Surrogate-model predictions

Compound & Space group & Case & Theory & Remark & Result \\
\hline
bixbyite In2O3 & - & substitutional Na on the In site directly beside substitutional La on the In site & estimated HSE06 & shallow levels aren't counted & transition level above valence band (+1/0) 0.57 eV \\
4H-SiC & P63mc & Al on Si's site next to Au on C's site & ML-predicted HSE06 & shallow levels aren't counted & +1/0 level relative to the VBM 0.65 eV \\
alpha-Al2O3 & R-3c & nearest-neighbor pair of Se in place of one O atom and Ge substituting for Al & ML-HSE06 & shallow levels aren't counted & ε(+1/-1) above the valence band maximum 5.54 eV \\
wurtzite GaN & - & nearest-neighbor pair of substitutional Mn on the Ga sublattice and substitutional Ge on the Ga sublattice & ML-HSE06 & shallow levels aren't counted & transition level above valence band (+1/0) 1.17 eV \\